# Learned estimates of DFT results for materials that may not exist

Compound; Space group; System; Method; Remark; Transition level above valence band (+1/0) [eV]
Zn2SnGeP4; I-4; Sn on Zn's site; ML-DD-RSH-CAM; further charges may be stable; 1.56